Estimates, from a fitted model

For each compound: ML-estimated band gap [eV]; ML-estimated energy of formation [eV atom⁻¹]; ML-estimated Debye temperature θ_D [K]
Ge₂S 1.03 -0.24 274
LuV0.94Nb0.06O4 3.71 -3.16 407
CsAlTe2 2.76 -1.01 115
CuS₄W 1.42 -0.46 224
Cd₁₂B₈Ge₁₅.₉₈Si₁.₀₂O₅₈ 4.39 -2.02 439
As₄Ga₄SZn 1.62 -0.52 326
FIn 1.72 -1.80 194
EuHTe2O8 [Pbca] 3.11 -1.69 328
Al₂CuPS₂ 2.38 -0.93 415
Ag₂NiS₄Sn 1.24 -0.36 212
Cs3Bi1.4Sb0.6Br9 2.44 -1.33 124
Al₄Lu₂O₉ [Pbam] 6.63 -3.61 621
AsIr0.9Rh0.1S 1.56 -0.71 389
Sr₀.₁Pb₀.₉O₀.₅Se₀.₃₅S₀.₁₅ 1.19 -1.03 167
K₆Se₄Zn [P6₃mc] 2.83 -1.30 199
Cl₆NaSmTl₂ 4.05 -1.89 155
AsO₄RbSr 5.34 -2.41 330
Mo₂O₁₃Tc₂ [Pba2] 2.46 -1.61 300
Ge₀.₁Si₀.₉As 1.38 -0.17 288
Al₂FeTe₄ 1.43 -0.49 200
K₀.₈₅Rb₀.₁₅Br 6.96 -2.03 161
Be₀.₆₅Zn₀.₃₅O 6.16 -2.66 766
Rh0.95Al0.05NbO4 1.79 -2.11 507
P₂PdRb₂Se₆ 1.68 -0.67 146
Al₀.₆In₀.₄P₀.₇₅Sb₀.₂₅ 1.84 -0.45 342
Pb0.44Sn0.56Se 0.21 -0.46 188
BiLiP₂S₆ 1.94 -0.53 230
AgNbS₇Se₂ 1.57 -0.40 207
C₂CoN₂O₂ [C2/m] 3.90 -0.49 353
Bi₂In₄O₉Se₂Sr₂ 1.88 -1.84 287
Ca₀.₁V₂Pb₃.₉Se₆O₂₁ 3.19 -1.35 258
Ba₂O₁₀P₃Tm 6.71 -3.19 372